glassy Ti0.48La0.27Zr0.18Hf0.07O1.86 | ML-r2SCAN with HSE06's shift (remark: a learned potential made the glass; this method failed a lab check) | estimated Tauc gap energy E_T 4.39 eV
amorphous As52W48 oxynitride with 79% N | ML-r2SCAN with HSE06's shift (remark: a learned potential made the glass; this method failed a lab check) | estimated Tauc gap energy E_T 2.61 eV